ML-HSE gives Pt3Sc3F22 [P1] a predicted energy gap of 1.42 eV.
ML-r²SCAN predicts that Np3Li2Na4O12 [Pbca] has a mh* of 43 m0.
ML-r²SCAN predicts that Ga8SiO4 [R-3m] has a shear modulus μ of 32.6 GPa.
ML-r²SCAN predicts that a Mo3Ta/a-HfO2 gate stack (remark: a learned potential made the glass; this method failed a lab check) has an effective work function (EWF) of 3.82 eV.
ML-r2SCAN+rVV10 gives As4Te2S [P-3m1] a bulk elastic modulus of 37.5 GPa.
ML-r2SCAN+rVV10 predicts that ScBi2O4Cl [P4/mmm] has an E_form of -2.24 eV per atom.
ML-r2SCAN+U gives SrTlO [P4/nmm] an E_form of -1.83 eV per atom.
ML-HSE gives K2SF6 [P42/mnm] a predicted energy gap of 5.67 eV.
ML-r2SCAN+D3 predicts that a-AlGeAsTe (atomic ratio Al:Ge:As:Te = 15:22:31:32) (remark: a learned potential made the glass) has an energy of formation of -0.11 eV per atom.
ML-r2SCAN+rVV10 predicts that the (11-20) surface of SrRhMg [P-6m2] has a surface energy per unit area of 0.91 J m-2.
ML-r2SCAN+rVV10 gives the Ta2C(01−12)–Cd(0001) interface (remark: this method failed a lab check) a work of separation (WoS) of 2.52 J m-2.
ML-HSE predicts that Li9Na3Te2S10 [P-3m1] has a predicted energy gap of 1.87 eV.